A fitted model's guesses for materials that may not exist.

rhombohedral Po2 Rb1 Y1 (R-3m)
functional: ML-r²SCAN
band gap Eg neglecting spin-orbit coupling (r2SCAN): 1.43 eV

triclinic Cr14 H24 N6 Rb2 (P-1)
functional: ML-r²SCAN
band gap Eg neglecting spin-orbit coupling (r2SCAN): 0.82 eV

trigonal Ag1 Cu1 F6 In1 (P-31c)
functional: ML-r²SCAN
band gap Eg neglecting spin-orbit coupling (r2SCAN): 0.91 eV

ZnP2HF11 (P21/c)
functional: ML-r²SCAN
band gap Eg neglecting spin-orbit coupling (r2SCAN): 7.59 eV

monoclinic O4 Se1 Tl2 (C2/m)
functional: ML-r²SCAN
band gap Eg neglecting spin-orbit coupling (r2SCAN): 3.07 eV

cubic Mg3B7O13Br
functional: ML-r²SCAN
band gap Eg neglecting spin-orbit coupling (r2SCAN): 6.71 eV

monoclinic Ba1 Br3 H3 Na1 O6 P3 (C2/m)
functional: ML-r²SCAN
band gap Eg neglecting spin-orbit coupling (r2SCAN): 4.99 eV

rhombohedral Ag2 Cl6 In1 Rb1 (R3)
functional: ML-r²SCAN
band gap Eg neglecting spin-orbit coupling (r2SCAN): 2.19 eV

SrZn6Cu2F18 (C2/m)
functional: ML-r²SCAN
band gap Eg neglecting spin-orbit coupling (r2SCAN): 1.90 eV

C15H15ClCuO3 (Cmc21)
functional: ML-r²SCAN
band gap Eg neglecting spin-orbit coupling (r2SCAN): 1.97 eV

KSr5SbI2O7 (P3)
functional: ML-r²SCAN
band gap Eg neglecting spin-orbit coupling (r2SCAN): 2.83 eV

tetragonal Cs3 F7 Hg2 (I4/mmm)
functional: ML-r²SCAN
band gap Eg neglecting spin-orbit coupling (r2SCAN): 1.96 eV

trigonal Mn1 O4 Pt1 (P3m1)
functional: ML-r²SCAN
band gap Eg neglecting spin-orbit coupling (r2SCAN): 1.11 eV

LiZrCoSn (Pmn21)
functional: ML-r²SCAN
band gap Eg neglecting spin-orbit coupling (r2SCAN): 1.11 eV

monoclinic H1 Li2 Mg1 P1 (Cc)
functional: ML-r²SCAN
band gap Eg neglecting spin-orbit coupling (r2SCAN): 2.52 eV

UCo2O6 (C2/c)
functional: ML-r²SCAN
band gap Eg neglecting spin-orbit coupling (r2SCAN): 0.86 eV

ScTiSbO6 (P42nm)
functional: ML-r²SCAN
band gap Eg neglecting spin-orbit coupling (r2SCAN): 2.45 eV

Rb3Sc3HfSe8 (R-3m)
functional: ML-r²SCAN
band gap Eg neglecting spin-orbit coupling (r2SCAN): 1.50 eV

triclinic C2H5Cd2B5O8S2 (P-1)
functional: ML-r²SCAN
band gap Eg neglecting spin-orbit coupling (r2SCAN): 3.79 eV

triclinic Sn15H33C2O (P-1)
functional: ML-r²SCAN
band gap Eg neglecting spin-orbit coupling (r2SCAN): 1.73 eV

orthorhombic S2 Te1 Zn3 (Fdd2)
functional: ML-r²SCAN
band gap Eg neglecting spin-orbit coupling (r2SCAN): 2.08 eV

triclinic Ca1 F4 Pb1 (P-1)
functional: ML-r²SCAN
band gap Eg neglecting spin-orbit coupling (r2SCAN): 5.22 eV

monoclinic N6 Si2 Sr3 Zn2 (C2/c)
functional: ML-r²SCAN
band gap Eg neglecting spin-orbit coupling (r2SCAN): 2.39 eV

triclinic Au1 Ga3 O6 (P-1)
functional: ML-r²SCAN
band gap Eg neglecting spin-orbit coupling (r2SCAN): 2.08 eV